Neural-network predictions for real and hypothetical materials (not simulated directly)

| compound | functional | remark | E_c − E_F at the interface [eV] |
|---|---|---|---|
| orthorhombic Mo2C(111)/monoclinic SrGa4O7(001) | ML-r2SCAN+rVV10 with HSE06 band edges | this method failed a lab check | 0.76 |
| trigonal Co2AlSi2(01-11)/rhombohedral B6As(10-11) | ML-r2SCAN+rVV10 with HSE06 band edges | this method failed a lab check | 1.56 |
| D03 LaMg3(110)/trigonal MgBr2(0001) | ML-r2SCAN+rVV10 with HSE06 band edges | this method failed a lab check | 0.76 |
| tetragonal Ta2Se(001)/cubic SrTiO3(110) | ML-r2SCAN+rVV10 with HSE06 band edges | this method failed a lab check | 0.30 |
| cubic V3Ge(110)/monoclinic Sr2B2O5(001) | ML-r2SCAN+rVV10 with HSE06 band edges | this method failed a lab check | 1.20 |
| P63/mmc Ho(10-10) on Fm-3m KI(110) | ML-r2SCAN+rVV10 with HSE06 band edges | this method failed a lab check; 4f levels left out | 0.79 |
| P63/mmc Zr(0001) on P212121 BaGeO3(001) | ML-r2SCAN+rVV10 with HSE06 band edges | this method failed a lab check | 0.33 |
| cubic LaPb3(110)/cubic LiI(110) | ML-r2SCAN+rVV10 with HSE06 band edges | this method failed a lab check | 1.95 |
| orthorhombic Ir3Si4(100)/cubic BN(110) | ML-r2SCAN+rVV10 with HSE06 band edges | this method failed a lab check | 2.73 |
| Fd-3m ZrMo2(111) on Pm-3m ScF3(110), fit 3 | ML-r2SCAN+rVV10 with HSE06 band edges | this method failed a lab check | 1.86 |
| tetragonal CuAl2(101)/cubic NaBr(100) | ML-r2SCAN+rVV10 with HSE06 band edges | this method failed a lab check | 2.27 |
| P63/mmc Ti2AlC(0001) on R-3m CaGa2As2(10-14) | ML-r2SCAN+rVV10 with HSE06 band edges | this method failed a lab check | 0.61 |
| Pm-3m PrCd(110) on C2/c Y2SiO5(20-1) | ML-r2SCAN+rVV10 with HSE06 band edges | this method failed a lab check; 4f levels left out | 1.56 |
| orthorhombic Pd3S(001)/α-Ge3N4(10-10) | ML-r2SCAN+rVV10 with HSE06 band edges | this method failed a lab check | 2.32 |
| hexagonal TiB2(10-12)/TlGaSb2(112) (P-4m2) [zincblende (110)] | ML-r2SCAN+rVV10 with HSE06 band edges | this method failed a lab check | -0.14 |
| cementite-type Cr3C(001)/trigonal HfS2(0001) | ML-r2SCAN+rVV10 with HSE06 band edges | this method failed a lab check | 0.26 |
| orthorhombic Cu3Sn(021)/AlBAs2(100) (P-4m2) [zincblende (110)] | ML-r2SCAN+rVV10 with HSE06 band edges | this method failed a lab check | 0.97 |
| α-Ti3SiC2(0001)/cubic GaP(100) | ML-r2SCAN+rVV10 with HSE06 band edges | this method failed a lab check | 1.38 |
| Fm-3m LaTe(100) on Cmcm InVO4(001), fit 2 | ML-r2SCAN+rVV10 with HSE06 band edges | this method failed a lab check | 0.75 |
| cubic LaB6(111)/cubic NaBr(100) | ML-r2SCAN+rVV10 with HSE06 band edges | this method failed a lab check | 1.98 |
| Fm-3m Pt(111) on F-43m BeTe(110) | ML-r2SCAN+rVV10 with HSE06 band edges | this method failed a lab check | 1.48 |
| cubic LaNi2(100)/hexagonal ZnO(10-10) | ML-r2SCAN+rVV10 with HSE06 band edges | this method failed a lab check | -0.21 |
| body-centered cubic Nb(100)/rhombohedral B(01-12) | ML-r2SCAN+rVV10 with HSE06 band edges | this method failed a lab check | 1.11 |
| cubic RuAl(110)/orthorhombic ScAlN2(010) [wurtzite (10-10)], coincidence cell 4 | ML-r2SCAN+rVV10 with HSE06 band edges | this method failed a lab check | 2.25 |
| cubic AcH2(111)/cubic antiperovskite Ca3PN(110) | ML-r2SCAN+rVV10 with HSE06 band edges | this method failed a lab check | 0.88 |
| P4/mmm FePt(101) on P63/mmc SrAgP(10-10), fit 2 | ML-r2SCAN+rVV10 with HSE06 band edges | this method failed a lab check | 1.03 |
| Fm-3m TbTe(100) on R-3c InF3(0001) | ML-r2SCAN+rVV10 with HSE06 band edges | this method failed a lab check; 4f levels left out | -0.01 |
| CaF2-type NiSi2(110)/orthorhombic V2MoO8(010) | ML-r2SCAN+rVV10 with HSE06 band edges | this method failed a lab check | -0.10 |
| tetragonal MoO2(101)/cubic AlSb(111)B, coincidence cell 2 | ML-r2SCAN+rVV10 with HSE06 band edges | this method failed a lab check | 1.13 |
| Fm-3m Ni(100) on Pm-3m BaSnO3(100) | ML-r2SCAN+rVV10 with HSE06 band edges | this method failed a lab check | -0.25 |
| P21/m MoTe2(001) on P2/c NiWO4(120) | ML-r2SCAN+rVV10 with HSE06 band edges | this method failed a lab check | 1.24 |
| monoclinic Nb2Se(001)/tetragonal La2O2Te(103) | ML-r2SCAN+rVV10 with HSE06 band edges | this method failed a lab check | 1.37 |